Estimated by a model fitted to DFT

{"formula": "Cs₂GeF₆ (111) with a MgO₂H₂ (0001) overlayer", "xc": "ML-predicted r2SCAN+rVV10", "work of separation [J m-2]": 0.31}
{"formula": "Pd (100) with a SrTl (110) overlayer", "xc": "ML-predicted r2SCAN+rVV10", "work of separation [J m-2]": 3.13}
{"formula": "C2 Ni5Ge3(110) on Fm-3m Li2O(111)", "xc": "ML-predicted r2SCAN+rVV10", "remark": "this method failed a lab check: work of separation", "work of separation [J m-2]": 1.02}
{"formula": "TlBr (110) with a V₅Si₃ (110) overlayer", "xc": "ML-predicted r2SCAN+rVV10", "remark": "this method failed a lab check: work of separation", "work of separation [J m-2]": 1.44}
{"formula": "TlBiTe₂ (01-12) with an AgI (111)A overlayer", "xc": "ML-predicted r2SCAN+rVV10", "work of separation [J m-2]": 0.71}
{"formula": "ZnGa₂O₄ (110) with a VB (001) overlayer", "xc": "ML-predicted r2SCAN+rVV10", "remark": "this method failed a lab check: work of separation", "work of separation [J m-2]": 2.26}
{"formula": "Pt (001)/Mo-terminated Mo₂B (001) interface", "xc": "ML-predicted r2SCAN+rVV10", "remark": "this method has passed no lab check, and failed one on pairs that react", "work of separation [J m-2]": 6.16}
{"formula": "Fm-3m TaC(100) on P4/nmm Bi2OS2(001)", "xc": "ML-predicted r2SCAN+rVV10", "remark": "this method failed a lab check: work of separation", "work of separation [J m-2]": 0.74}
{"formula": "R-3m MoB2(01-12) on P63/mmc Tm(0001)", "xc": "ML-predicted r2SCAN+rVV10", "work of separation [J m-2]": 3.81}
{"formula": "Ni₂Ge (100) with a Pt₃Ge₂ (101) overlayer", "xc": "ML-predicted r2SCAN+rVV10", "work of separation [J m-2]": 2.42}
{"formula": "LaRh (111) with a MnGa (001) overlayer", "xc": "ML-predicted r2SCAN+rVV10", "work of separation [J m-2]": 2.7}
{"formula": "Cmcm ZrGe2(021) on Pnma Co2Si(101)", "xc": "ML-predicted r2SCAN+rVV10", "work of separation [J m-2]": 3.4}
{"formula": "CaPtF₆ (01-12) with a Sn (100) overlayer", "xc": "ML-predicted r2SCAN+rVV10", "remark": "this method failed a lab check: work of separation", "work of separation [J m-2]": 0.73}
{"formula": "Pm-3n Nb3Sn(110) on R-3m B(01-12)", "xc": "ML-predicted r2SCAN+rVV10", "remark": "this method failed a lab check: work of separation", "work of separation [J m-2]": 4.48}
{"formula": "CuTe (001) with a Ni₅Ge₃ (100) overlayer", "xc": "ML-predicted r2SCAN+rVV10", "work of separation [J m-2]": 1.2}
{"formula": "PtS (101) with a ZrTe₂ (0001) overlayer", "xc": "ML-predicted r2SCAN+rVV10", "remark": "this method failed a lab check: work of separation", "work of separation [J m-2]": 0.37}
{"formula": "CaMoO₄ (001) with a Cu (100) overlayer", "xc": "ML-predicted r2SCAN+rVV10", "remark": "this method failed a lab check: work of separation", "work of separation [J m-2]": 0.86}
{"formula": "YAlO₃ (001) with a NaMgF₃ (001) overlayer", "xc": "ML-predicted r2SCAN+rVV10", "work of separation [J m-2]": 2.16}
{"formula": "P-6m2 NbN(10-12) on Pnma Sb2Se3(100)", "xc": "ML-predicted r2SCAN+rVV10", "remark": "this method failed a lab check: work of separation", "work of separation [J m-2]": 2.82}
{"formula": "NdS₂ (010) with a TiIr₃ (100) overlayer", "xc": "ML-predicted r2SCAN+rVV10", "remark": "this method failed a lab check: work of separation", "work of separation [J m-2]": 2.48}
{"formula": "Nb₃B₄ (001) with a Hf₅Ge₃ (10-10) overlayer", "xc": "ML-predicted r2SCAN+rVV10", "work of separation [J m-2]": 4.43}
{"formula": "F-43m ZnS(100) on Pnma BaCO3(101)", "xc": "ML-predicted r2SCAN+rVV10", "work of separation [J m-2]": 0.76}
{"formula": "Fm-3m ScB12(110) on Fd-3m LaRh2(110)", "xc": "ML-predicted r2SCAN+rVV10", "work of separation [J m-2]": 4.2}
{"formula": "TmN (100) with a SrTiO₃ (100) overlayer", "xc": "ML-predicted r2SCAN+rVV10", "work of separation [J m-2]": 1.35}
{"formula": "Mg₂Si (111) with a ZrH₂ (101) overlayer", "xc": "ML-predicted r2SCAN+rVV10", "remark": "this method failed a lab check: work of separation", "work of separation [J m-2]": 1.14}
{"formula": "tetragonal GeO₂ (110) with a Ba₂BiSbO₆ (11-20) overlayer", "xc": "ML-predicted r2SCAN+rVV10", "work of separation [J m-2]": 1.12}
{"formula": "MgGeP₂ (100) with a TiIr₃ (110) overlayer", "xc": "ML-predicted r2SCAN+rVV10", "remark": "this method failed a lab check: work of separation", "work of separation [J m-2]": 3.47}
{"formula": "LaGaO₃ (001) with a Li₂Te (110) overlayer", "xc": "ML-predicted r2SCAN+rVV10", "work of separation [J m-2]": 0.99}
{"formula": "Pd₃Sn (100) with an α-W (110) overlayer", "xc": "ML-predicted r2SCAN+rVV10", "work of separation [J m-2]": 4.71}
{"formula": "ZnAs₂ (100) with a BaO (100) overlayer", "xc": "ML-predicted r2SCAN+rVV10", "work of separation [J m-2]": 0.76}
{"formula": "Pm-3m LuMg(110) on Pnnm NiSb2(010)", "xc": "ML-predicted r2SCAN+rVV10", "work of separation [J m-2]": 2.48}
{"formula": "CuNbO₃ (110) with a NbTe₄ (100) overlayer", "xc": "ML-predicted r2SCAN+rVV10", "remark": "this method failed a lab check: work of separation", "work of separation [J m-2]": 0.49}